Estimated by a model fitted to DFT

surrogate r2SCAN+rVV10 gives cubic TiIr$_{3}$(110) on a trigonal Ni$_{2}$In$_{3}$(0001) substrate a work of separation of 3.9 J/m². surrogate r2SCAN+rVV10 predicts that a film of Pb(111) on MgO(001) (rock salt structure) (remark: this method failed a lab check: a work of adhesion's change between two substrates) has a work of separation of 0.4 J/m².